Surrogate-model predictions

| formula | system | theory | remark | (6+/3+) charge transition level above the VBM [eV] |
|---|---|---|---|---|
| m-hafnia | substitutional Si impurity at the O site complexed with vanadium in an interstitial position | estimated DFT-HSE06 | shallow levels aren't counted | 2.01 |